At the ML-r²SCAN level, ordered Rb₀.₆Na₀.₄F (space group Pm, #6) shows a me* of 0.55 m_0. According to ML-r²SCAN, MgSnP₁₄ (space group Pnma, #62) has a me* of 1.02 m_0. At the ML-r2SCAN+rVV10 level, AgScCr₂Cl₆ (space group R3̄, #148) shows a me* of 4.3 m_0. According to ML-r²SCAN, Zr₃Sn₉RhF₃₃ (space group P1̄, #2) has a me* of 13.5 m_0. At the ML-r2SCAN+rVV10 level, C₁₈H₄Br₄Ru₄S₄ (space group P1̄, #2) shows a me* of 3.0 m_0. According to ML-r2SCAN+rVV10, Cd3InAsS3 (space group P3m1) has a me* of 0.115 m_0. According to ML-r2SCAN+rVV10, Ba2ScAlSe5 (space group Cmc21) has a me* of 0.61 m_0. At the ML-HSE06 with spin-orbit coupling where it matters, over all directions level, Sr3Sn2Pb4Cl6O6 (space group C2/m) shows a me* of 0.55 m_0.